# Surrogate-model predictions for real and hypothetical materials

Calculations on a crystalline zirconium carbide/a-ZrO2 stack, interfacial oxygen 2 nm⁻² with ML-r2SCAN meta-GGA (remark: a learned potential made the glass; this method failed a lab check) yield a gate electrode EWF of 3.5 eV.

With ML-r2SCAN+rVV10, we obtain for SiRu2O7 (P21/c) a predicted Eg of 0.1 eV.

Calculations on the point defect Te(i) in KNaTe (Pnma) with ML-HSE06 hybrid DFT (remark: further charges may be stable) yield an ε(0/+) − Ev of 0.4 eV.

With ML-r2SCAN meta-GGA, we obtain for the (1 1 0) surface of moly disilicide (I4/mmm) a CO adsorption energy (r2SCAN) of -2.0 eV.

With ML-r2SCAN+rVV10 with HSE06 band edges, we obtain for S vacancy in SnS2 (P42/nmc) (remark: further charges may be stable) an acceptor ionization energy (-/0) of 1.7 eV.

Calculations on amorphous Sb69La31 oxynitride with 17% N with ML-r2SCAN meta-GGA (remark: a learned potential made the glass) yield a predicted electronic band gap taking tail states into account of 2.5 eV.

Calculations on amorphous Al0.56La0.32Ti0.07Ta0.05Ox with ML-r2SCAN meta-GGA (remark: a learned potential made the glass) yield a dielectric constant κ (static) of 15.

With ML-r2SCAN with HSE06 band edges, we obtain for the point defect V(Bi) in LiBiS2 (R-3m) (remark: further charges may be stable) an acceptor ionization energy (-/0) of 0.3 eV.

With ML-HSE06 hybrid DFT, we obtain for La15Co3Bi2W5S15O30 (P1) a predicted Eg of 1.5 eV.

Calculations on Sr3AgSbO6 (R-3c) (at 300 K) with ML-r2SCAN meta-GGA yield an isotope-pure lattice thermal conductivity (LTC) of 2.2 W/mK.

With ML-RPBE, we obtain for the (0 0 1) surface of La5Hf2Sc2N10 (C2/m) a RPBE adsorption energy of H of -1.2 eV.

Calculations on the (1 0 2) surface of Li2ZnSnS4 (I-4) (from the bulk band edges) with ML-HSE06 hybrid DFT yield a valence band maximum below the vacuum level of 7.1 eV.

Calculations on Ga at infinite dilution in face-centered cubic palladium with ML-r2SCAN meta-GGA yield a solution energy referenced to the solute's elemental chemical potential of -2.0 eV.

With ML-r2SCAN with HSE06 band edges, we obtain for the point defect Mn(Ca) in podlesnoite (BaCa2(CO3)2F2) (in the growth limit that most favours this defect) (remark: further charges may be stable) a formation energy (EF = Eg/2) of 0.4 eV.

With ML-HSE06 hybrid DFT, we obtain for Ba16HfSn15Pb2O35 (P-1) an ε∞ of 5.0.

Calculations on the neutral point defect V(Te) in In3AsTe3 (R3m) (Te-rich limit) with ML-r2SCANh yield a ΔEf of 1.6 eV.